None of the values below was calculated or measured; each is a machine-learned estimate of what the named method would yield. Some random noise has been added.

In the case of Se on a host lattice site at the plane of contact between Ti2Pd3 and Si(001) (remark: an idealized interface), the interfacial segregation energy from ML-estimated r2SCAN is about -1.8 eV.
Checked the ML-estimated HSE06 neutral-state binding energy for P occupying one As site and the Li_Ga substitutional defect in adjacent positions in the zinc-blende GaAs lattice and got 0.85 eV.
In this work, the binding energy (separated minus paired, all defects neutral) for Hf0.5Zr0.5O2 in hafnia's polar orthorhombic form, with Hf and Zr in alternate (001) planes with the Pd_Hf substitutional defect sitting right next to one Ge atom in place of a host Hf atom at the ML-estimated HSE06 level is about 0.71 eV.
In the case of Be occupying one Si site at the RhGa/Si(001) interface (remark: an idealized interface), the solute segregation energy (energy with the dopant at its preferred interface site less that with it in the semiconductor) from ML-estimated r2SCAN is -2.1 eV.
Method: ML-estimated r2SCAN; property: relaxed separation work; structure: the Ni(111)/VN(110) (rock salt structure) stack with H at a coverage of 0.58 ML between the layers (remark: not checked against measurements); value: 1.6 J/m2.
For Si (Fd-3m) containing an interstitial Co atom attached to the AsV cluster (remark: all defects neutral), we find the ML-estimated HSE06 incremental interstitial binding energy to be about 4.0 eV.
Our ML-estimated HSE06 estimate of the defect-defect binding energy for one Na atom in an interstitial position and interstitial Cu on neighbouring sites in GaN (remark: all defects neutral) is 1.0 eV.
For the TiN(001)/YTaO4(010) (M′-fergusonite structure) junction incorporating Mg at a coverage of 1/3 ML (remark: not checked against measurements), the relaxed work of adhesion at the ML-estimated r2SCAN level of theory is 0.67 J/m2.
The ML-estimated r2SCAN+rVV10 data give the separation energy per unit area (after relaxation, impurity kept on the side that minimizes the energy) for a layer of NiAl(110) on a substrate of TiO2-ended cubic perovskite-type SrTiO3(001) with an amount of O equivalent to 0.50 ML sandwiched between them (remark: this method failed a lab check: a work of adhesion's change between two substrates) as about 1.9 J/m2.
The value we adopt for the ML-estimated r2SCAN relaxed adhesion energy (work per area to split the interface, minimized over which surface keeps the impurity) of a layer of Al(001) on a substrate of TaSi2(0001) (C40 structure) with 8.1e14 H atoms per square centimetre sandwiched between them (remark: not checked against measurements) is about 1.62 J/m².
According to ML-estimated r2SCAN, the segregation energy (final minus initial energy as the dopant leaves the semiconductor interior for the best interface site) for a substitutional As atom at the junction of Lu5Si3 and Si(001) (remark: an idealized interface) equals -1.08 eV.
This section concerns a layer of In(101) on a substrate of HfN(001) (rock salt structure) with F at 13.4 atoms per nm² sandwiched between them (remark: this method has passed no lab check, and failed one on pairs that react), whose film-substrate work of separation (including relaxation, with the impurity remaining on the surface where it is more stable) in ML-estimated r2SCAN+rVV10 is 0.68 J/m².
System: the 1NN complex of an extra Ag atom between lattice sites with one Ni atom in place of a host B atom in cubic BN; functional: ML-estimated HSE06; binding energy (neutral pair relative to its separate neutral parts, positive if bound): 2.7 eV.
In the ML-estimated r2SCAN+rVV10 description of Sb(0001) bonded to W2B(101) (CuAl2 structure) with 1 ML of S in between (remark: this method has passed no lab check, and failed one on pairs that react), the relaxed film-substrate work of separation is 0.50 J/m².
Density functional theory with ML-estimated r2SCAN+rVV10 puts the work of separation after relaxation for the Ag(111)/Ta-ended TaN(0001) (ε-TaN structure) junction incorporating 1/4 ML of Mn (remark: this method has passed no lab check, and failed one on pairs that react) at about 3.2 J/m2.
The bulk-to-interface segregation energy for one Ga atom in place of a host Si atom at the interface of Si(110) with an overlayer of VPt2 (relaxed from COD 1538092) (remark: an idealized interface), according to ML-estimated r2SCAN, is about -0.8 eV.
According to ML-estimated r2SCAN+rVV10, the relaxed film-substrate work of separation for the interface between Rh(001) and SiC(10-10) (4H structure) containing 2.2 atoms/nm² of N (remark: this method failed its lab check) equals 3.8 J/m2.
